Surrogate-model predictions for possibly hypothetical materials.

When Cr4SnC2As (Cm) is calculated with ML-r²SCAN, the bare plasma frequency ωpl is 2.06 eV.
When LaYAlZnFe2Co2 (Fmm2) is calculated with ML-r²SCAN, the bare plasma frequency ωpl is 2.45 eV.
When NiPt2Sn6 (P4bm) is calculated with ML-r²SCAN, the bare plasma frequency ωpl is 4.69 eV.
When Ca2RhPdP2 (Pmc21) is calculated with ML-r²SCAN, the bare plasma frequency ωpl is 2.58 eV.